Surrogate-model predictions

surrogate HSE06 predicts that B on Si's site next to P on N's site in Si2N2O (Cmc21) has a pair binding energy (B_Si (q = 0) + P_N (q = 0) → (B_Si-P_N) (q = 0), positive if bound) of 2.04 eV.
ML-HSE06 predicts that Mn on Al's site next to Mn on Al's site in wurtzite AlN (P63mc) has a pair binding energy (Mn_Al (q = -1) + Mn_Al (q = -1) → (Mn_Al-Mn_Al) (q = -2), positive if bound) of -0.32 eV.
ML-estimated HSE06 predicts that Sr_Hf–W_Hf in ferroelectric orthorhombic hafnium oxide has a pair binding energy (Sr_Hf (q = -2) + W_Hf (q = -3) → (Sr_Hf-W_Hf) (q = -5), positive if bound) of -0.62 eV.
ML-predicted HSE06 predicts that Li_Al–Nb_Al in corundum (alumina) has a pair binding energy (Li_Al (q = -2) + Nb_Al (q = +2) → (Li_Al-Nb_Al) (q = 0), positive if bound) of 2.17 eV.
ML-HSE06 gives O on Ga's site next to Ti on Ga's site in β-Ga2O3 (C2/m) a pair binding energy (O_Ga (q = 0) + Ti_Ga (q = +1) → (O_Ga-Ti_Ga) (q = +1), positive if bound) of 0.53 eV.
ML-HSE06 gives tellurium incorporated on the oxygen sublattice complexed with an interstitial vanadium atom in wurtzite beryllium oxide a pair binding energy (Te_O (q = -2) + vanadium_i (q = -1) → (Te_O-vanadium_i) (q = -3), positive if bound) of 1.45 eV.
estimated HSE06 gives Al_Ga–K_i in zinc-blende gallium arsenide (F-43m, no. 216) a pair binding energy (neutral defects, positive if bound) of 0.02 eV.
ML-predicted HSE06 predicts that In_La–Zr_La in rhombohedral lanthanum aluminate (R-3c, no. 167) has a pair binding energy (In_La (q = +1) + Zr_La (q = +1) → (In_La-Zr_La) (q = +2), positive if bound) of 0.05 eV.
surrogate HSE06 predicts that Cl_O–P_La in A-lanthanum oxide has a pair binding energy (neutral defects, positive if bound) of 1.26 eV.
estimated HSE06 predicts that Bi on C's site next to Te on C's site in 4H-SiC (P63mc) has a pair binding energy (Bi_C (q = +1) + Te_C (q = +2) → (Bi_C-Te_C) (q = +3), positive if bound) of -0.82 eV.
surrogate HSE06 gives B_Ga–Mg_Ga in cubic gallium phosphide a pair binding energy (Fermi energy at the conduction band edge, positive if bound) of 0.09 eV.
ML-HSE06 predicts that W_Ga–Be_i in wurtzite gallium nitride has a pair binding energy (W_Ga (q = 0) + Be_i (q = +2) → (W_Ga-Be_i) (q = +2), positive if bound) of 0.55 eV.